Machine-learning estimates, not calculations

- orthorhombic Zr2Se(100) on top of cubic carbon(110): surrogate r²SCAN+rVV10 (remark: this method failed a lab check: work of separation) interfacial work of separation 3.03 J/m²
- hexagonal magnesium(10-10) on top of trigonal Ti6O(10-10): surrogate r²SCAN+rVV10 interfacial work of separation 2.41 J/m²
- orthorhombic potassium triselenide (010) on top of rhombohedral barium hexafluorostannate (01-12): surrogate r²SCAN+rVV10 interfacial work of separation 0.53 J/m²
- cubic rhodium(110) on top of hexagonal zinc oxide (11-20): surrogate r²SCAN+rVV10 (remark: this method failed a lab check: work of separation) interfacial work of separation 1.92 J/m²
- tetragonal Gd2BiO2(001) on top of cubic lead(100): surrogate r²SCAN+rVV10 interfacial work of separation 1.48 J/m²
- orthorhombic Ir2Si(010) on top of tetragonal NbPd3(001): surrogate r²SCAN+rVV10 interfacial work of separation 5.1 J/m²
- tetragonal zirconium trialuminide (001) on top of orthorhombic nickel monoboride (111): surrogate r²SCAN+rVV10 interfacial work of separation 3.05 J/m²
- orthorhombic iron monoboride (110) on top of orthorhombic zirconium monosilicide (111): surrogate r²SCAN+rVV10 interfacial work of separation 3.12 J/m²
- P4/mmm Sr2Nb5O9(001) on P63/mmc Ta2AlC(0001): surrogate r²SCAN+rVV10 interfacial work of separation 2.15 J/m²
- Pm-3m ScPd3(100) on Pnma LaYO3(100): surrogate r²SCAN+rVV10 (remark: this method failed a lab check: work of separation) interfacial work of separation 1.81 J/m²
- trigonal Sb2Te(0001) on top of tetragonal zirconium silicon selenide (001): surrogate r²SCAN+rVV10 interfacial work of separation 0.32 J/m²
- cubic germanium(100) on top of cubic beryllium telluride (100): surrogate r²SCAN+rVV10 interfacial work of separation 1.04 J/m²
- P-421c Pd4S(001) on R-3c IrF3(10-14): surrogate r²SCAN+rVV10 (remark: this method failed a lab check: work of separation) interfacial work of separation 2.25 J/m²
- cubic palladium diarsenide (111) on top of cubic nickel monoaluminide (111): surrogate r²SCAN+rVV10 interfacial work of separation 3.25 J/m²
- P6222 TaGe2(0001) on Cmce Ga(100): surrogate r²SCAN+rVV10 interfacial work of separation 2 J/m²
- P6/mmm YSi2(10-11) on Fm-3m ThP(100): surrogate r²SCAN+rVV10 interfacial work of separation 1.22 J/m²
- Pnma CaSnO3(010) on Fd-3m Si(100): surrogate r²SCAN+rVV10 interfacial work of separation 2.03 J/m²
- trigonal MgBe2N2(0001) on top of rhombohedral indium monoselenide (0001): surrogate r²SCAN+rVV10 interfacial work of separation 0.28 J/m²
- R32 Ni3Se2(10-11) on P21/m MoTe2(001): surrogate r²SCAN+rVV10 interfacial work of separation 0.47 J/m²
- trigonal aluminum phosphate (10-10) on top of tetragonal silver orthosilicate (110): surrogate r²SCAN+rVV10 interfacial work of separation 1.28 J/m²
- hexagonal hafnium diboride (11-20) on top of cubic strontium oxide (100): surrogate r²SCAN+rVV10 (remark: this method failed a lab check: work of separation) interfacial work of separation 1.94 J/m²
- cubic silver(111) on top of tetragonal niobium phosphide (101): surrogate r²SCAN+rVV10 interfacial work of separation 2.08 J/m²
- P-3m1 HfTe2(0001) on Fm-3m Ag(100): surrogate r²SCAN+rVV10 interfacial work of separation 0.86 J/m²
- cubic Co2MnAl(110) on top of cubic terbium monotelluride (100): surrogate r²SCAN+rVV10 interfacial work of separation 1.82 J/m²
- cubic silver(100) on top of tetragonal Rb2CaH4(001): surrogate r²SCAN+rVV10 (remark: this method failed a lab check: work of separation) interfacial work of separation 0.47 J/m²
- tetragonal NbIr(101) on top of tungsten(110) (Im-3m): surrogate r²SCAN+rVV10 interfacial work of separation 5.32 J/m²
- P63/mmc WS2(0001) on Fm-3m Li2O(111): surrogate r²SCAN+rVV10 interfacial work of separation 0.38 J/m²
- cubic rubidium chloride (110) on top of orthorhombic antimony selenide (100): surrogate r²SCAN+rVV10 interfacial work of separation 0.19 J/m²
- monoclinic CuAl(11-2) on top of cubic FeNi3(110): surrogate r²SCAN+rVV10 interfacial work of separation 4.1 J/m²
- cubic cobalt aluminide (110) on top of cubic gold(111): surrogate r²SCAN+rVV10 interfacial work of separation 3.06 J/m²
- cubic TiRu(100) on top of cubic lanthanum nitride (100): surrogate r²SCAN+rVV10 (remark: this method failed a lab check: work of separation) interfacial work of separation 2.31 J/m²
- hexagonal Zr2InN(0001) on top of tetragonal NdSF(001): surrogate r²SCAN+rVV10 (remark: this method failed a lab check: work of separation) interfacial work of separation 2.51 J/m²